Machine-learning estimates, not calculations

[estimated r2SCAN+rVV10] trigonal titanium ditelluride (0001)/hexagonal vanadium aluminum carbide (0001) junction: interface separation energy = 2.1 J/m2
[estimated r2SCAN+rVV10] cubic Ir₃Ge₇(100)/cubic MgRh₂O₄(100) junction (remark: this method failed a lab check: work of separation): interface separation energy = 3.35 J/m2
[estimated r2SCAN+rVV10] fcc copper(111)/tetragonal Ba₂TiSi₂O₈(100) junction (remark: this method failed a lab check: work of separation): interface separation energy = 0.74 J/m2
[estimated r2SCAN+rVV10] Td-TaIrTe₄(001)/cubic lanthanum dihydride (110) junction: interface separation energy = 0.92 J/m2
[estimated r2SCAN+rVV10] rhombohedral MgAl₂Se₄(0001)/orthorhombic BaCu₂S₂(101) junction: interface separation energy = 0.25 J/m2
[estimated r2SCAN+rVV10] tetragonal diplatinum silicide (112)/cubic lanthanum tristannide (110) junction: interface separation energy = 2.27 J/m2
[estimated r2SCAN+rVV10] Pnma Ni2Si(001) on P212121 ZnO2H2(001) (remark: this method failed a lab check: work of separation): interface separation energy = 1.51 J/m2
[estimated r2SCAN+rVV10] Fm-3m Rh(100) on Fm-3m K2Se(111) (remark: this method failed a lab check: work of separation): interface separation energy = 1.04 J/m2
[estimated r2SCAN+rVV10] cubic MgPd(100)/tetragonal Ta₃B₂(100) junction: interface separation energy = 4.56 J/m2
[estimated r2SCAN+rVV10] cubic tantalum nitride (100)/hexagonal magnesium(101̄1) junction: interface separation energy = 1.89 J/m2
[estimated r2SCAN+rVV10] α-Ti₃AlC₂(0001)/trigonal discandium carbide (0001) junction: interface separation energy = 3.14 J/m2
[estimated r2SCAN+rVV10] I4/m Ti5Se4(100) on P42/nmc HfO2(101) (remark: this method failed a lab check: work of separation): interface separation energy = 0.86 J/m2
[estimated r2SCAN+rVV10] tetragonal Ca₄As₂O(001)/cubic indium arsenide (110) junction: interface separation energy = 0.55 J/m2
[estimated r2SCAN+rVV10] I41md TaP(001) on Cmcm Fe3Al2Si4(021): interface separation energy = 4.59 J/m2
[estimated r2SCAN+rVV10] cubic copper(I) bromide (110)/cubic indium phosphide (110) junction: interface separation energy = 0.99 J/m2
[estimated r2SCAN+rVV10] cubic BaMoO₃(100)/tetragonal tungsten disilicide (001) junction: interface separation energy = 2.19 J/m2